V2Ga2PtTe7 in P63/mmc by ML-DFT-r2SCAN => optical dielectric constant calculated with r2SCAN 15